crystal  symmetry  theory  estimated Eg^SOC [eV]
SrPt2AuSi2  P-3m1  ML-DFT (r2SCAN)  0.00